Values estimated by a neural network for materials that may not exist (not simulated directly)

We ran ML-r2SCAN+rVV10 on rhombohedral TaIn9CoNiSe14 in #160 and found that its predicted band gap is 0.0 eV.
When CeGe3Te6 in P-1 is calculated with ML-r2SCAN+rVV10, the predicted band gap is 0.3 eV.